Surrogate-model predictions

At the ML-predicted DFT (r2SCAN) level, O-vacancy-assisted migration of O-site Se in garnet YAG (#230) (q=+2) shows a migration barrier of 2.27 eV. At the surrogate DFT (r2SCAN) level, interstitial Ru (Ru(i)) diffusion in orthorhombic disilicon dinitride oxide (#36) (q=+2) shows a migration barrier of 0.76 eV.